Surrogate-model predictions

{"formula": "diamond cubic Si", "sg": "Fd-3m", "case": "C_i interstitial paired with an extra, interstitial Si atom", "xc": "surrogate HSE06", "binding energy (positive if they attract) (C_i(0) + Si_i(0) → C_i–Si_i(0)) [eV]": 3.27}
{"formula": "Hf0.5Zr0.5O2 in hafnia's polar orthorhombic form, with Hf and Zr in alternate (001) planes", "case": "Ag atom occupying a Hf site next to a Ge atom occupying a Hf site", "xc": "ML-predicted HSE06", "complex binding energy, Ag_Hf(-3) + Ge_Hf(0) → Ag_Hf–Ge_Hf(-3) [eV]": 0.42}
{"formula": "InGaZnO4", "sg": "P2/m", "case": "In monovacancy as a nearest neighbour of a single In vacancy, an ordered alloy", "xc": "surrogate HSE06", "binding energy in the neutral charge state [eV]": 1.3}
{"formula": "ZB GaAs", "case": "substitutional Ti on the Ga site with substitutional Se on the As site as its nearest neighbour", "xc": "ML-HSE06", "binding energy (positive if they attract) (Se_As(+1) + Ti_Ga(+1) → Se_As–Ti_Ga(+2)) [eV]": -0.37}
{"formula": "hexagonal GaN", "case": "Nb on Ga's site next to Si on Ga's site", "xc": "surrogate HSE06", "binding energy (positive if they attract) (Nb_Ga(+2) + Si_Ga(+1) → Nb_Ga–Si_Ga(+3)) [eV]": -0.84}
{"formula": "cuprite Cu2O", "case": "S replacing an O atom next to Y on the Cu site", "xc": "ML-HSE06", "neutral binding energy [eV]": 0.04}
{"formula": "bixbyite In2O3", "sg": "Ia-3", "case": "C on O's site next to Cl on O's site", "xc": "surrogate HSE06", "equilibrium binding energy at the conduction band's bottom [eV]": 0.11}
{"formula": "α-Al2O3", "case": "In on Al's site next to Li on Al's site", "xc": "ML-estimated HSE06", "binding energy with pair and constituents neutral [eV]": 0.31}
{"formula": "molybdenite (MoS2)", "sg": "P63/mmc", "case": "interstitial O next to interstitial Cl", "xc": "surrogate HSE06", "fixed-charge binding energy for Cl_i(+1) + O_i(0) → Cl_i–O_i(+1) [eV]": 0.46}
{"formula": "3C-SiC", "case": "S at a site normally held by C and the S-on-Si substitution on neighbouring sites", "xc": "estimated HSE06", "fixed-charge binding energy (q = 0) [eV]": 1.58}
{"formula": "β-Si3N4", "case": "1NN complex of Sn occupying one Si site with Ga substituting for Si", "xc": "surrogate HSE06", "binding energy (positive if they attract) (Ga_Si(-1) + Sn_Si(-2) → Ga_Si–Sn_Si(-3)) [eV]": -0.9}
{"formula": "α-quartz SiO2", "case": "Si on O's site next to interstitial Cr", "xc": "ML-predicted HSE06", "binding energy (positive if they attract) (Si_O(0) + Cr_i(+1) → Si_O–Cr_i(+1)) [eV]": 2.82}
{"formula": "monoclinic HfO2", "case": "As on O's site next to N on O's site", "xc": "ML-estimated HSE06", "binding energy (positive if they attract) (As_O(+5) + N_O(+1) → As_O–N_O(+6)) [eV]": 2.3}
{"formula": "C", "sg": "Fd-3m", "case": "O at a site normally held by C with an interstitial N atom as its nearest neighbour", "xc": "ML-predicted HSE06", "fixed-charge binding energy (q = 0) [eV]": 4.41}
{"formula": "β-Ga2O3", "case": "one Nb atom in place of a host Ga atom and a vacancy on the O sublattice on neighbouring sites", "xc": "ML-HSE06", "binding energy of the pair in charge state +1 [eV]": 0.01}
{"formula": "bixbyite Sc2O3", "case": "substitutional titanium on the scandium sublattice next to a V_O vacancy", "xc": "estimated HSE06", "neutral-state association energy [eV]": 0.28}